1. praseodymium cobaltite (PrCoO3) (Imma): ML-r2SCAN total (electronic + ionic) dielectric constant 26.0
2. C5H10 (P2_1/c): ML-r2SCAN total (electronic + ionic) dielectric constant 3.62
3. Ca16SnV15O48 (P-1): ML-r2SCAN+U and HSE06 total (electronic + ionic) dielectric constant 51.1
4. CuCdGaS3 (Cm): ML-r2SCAN and r2SCAN+rVV10 total (electronic + ionic) dielectric constant 10.0
5. CaAlCrO4 (P2_1): ML-r2SCAN+U and HSE06 total (electronic + ionic) dielectric constant 11.1
6. BaLa3MgAlO8 (Amm2): ML-r2SCAN total (electronic + ionic) dielectric constant 30.3
7. Bi4Zr3O12 (P-1): ML-r2SCAN total (electronic + ionic) dielectric constant 45.4
8. Al6Ge4O15 (R3): ML-r2SCAN total (electronic + ionic) dielectric constant 8.3
9. InGa3N4 (Cm): ML-r2SCAN total (electronic + ionic) dielectric constant 10.8
10. Ba3ZnPdO6 (R-3c): ML-r2SCAN total (electronic + ionic) dielectric constant 16.1
11. LaAgZnAs2 (P3m1): ML-r2SCAN total (electronic + ionic) dielectric constant 28.6
12. SnGeS4 (I-4): ML-r2SCAN+rVV10 total (electronic + ionic) dielectric constant 8.4
13. SrLaAsS (R3m): ML-r2SCAN and r2SCAN+rVV10 total (electronic + ionic) dielectric constant 18.9
14. NdSeCl (P4/nmm): ML-r2SCAN and r2SCAN+rVV10 total (electronic + ionic) dielectric constant 15.1
15. InCu7O12 (Im-3): ML-r2SCAN and PBEsol+U total (electronic + ionic) dielectric constant 50.0
16. CeGeN2F (C222_1): ML-r2SCANh total (electronic + ionic) dielectric constant 17.0
17. C2H2N6 (P21/c): ML-r2SCAN total (electronic + ionic) dielectric constant 3.98
18. Ba3Al2MoO9 (C2/m): ML-r2SCAN+U and PBEsol+U total (electronic + ionic) dielectric constant 26.5
19. Ba2Ca2Bi2Te (I4/mmm): ML-r2SCAN and r2SCAN+rVV10 total (electronic + ionic) dielectric constant 25.4
20. PtMnSbO6 (P4_2nm): ML-r2SCAN+U and HSE06 total (electronic + ionic) dielectric constant 12.4
21. magnesium indium sulfide (MgIn2S4) (R3m): ML-r2SCAN and r2SCAN+rVV10 total (electronic + ionic) dielectric constant 10.5
22. silver(II) fluorosulfate (AgS2O6F2) (P2_1/c): ML-r2SCAN and HSE06 total (electronic + ionic) dielectric constant 5.28
23. CdMnTeSe (R3m): ML-r2SCAN+rVV10 and HSE06 total (electronic + ionic) dielectric constant 8.8
24. BaSrMgSb2 (Cmc2_1): ML-r2SCAN and r2SCAN+rVV10 total (electronic + ionic) dielectric constant 15.4
25. Na2LaYO4 (P2/m): ML-r2SCAN and HSE06 total (electronic + ionic) dielectric constant 17.7
26. PdSnSe4 (C2/m): ML-r2SCAN and r2SCAN+rVV10 total (electronic + ionic) dielectric constant 22.2
27. BeSiAsP (Cc): ML-r2SCAN total (electronic + ionic) dielectric constant 10.3
28. Cs3S4Cl (R3m): ML-HSEsol total (electronic + ionic) dielectric constant 5.35
29. K4ScNp3O12 (C2/m): ML-PBEsol+U total (electronic + ionic) dielectric constant 19.1
30. NbVCO4F6 (P3_221): ML-r2SCAN total (electronic + ionic) dielectric constant 6.17
31. Cd2Ti3O8 (P31c): ML-r2SCANh total (electronic + ionic) dielectric constant 39.5
32. MgInAlO4 (Cmcm): ML-r2SCANh total (electronic + ionic) dielectric constant 10.0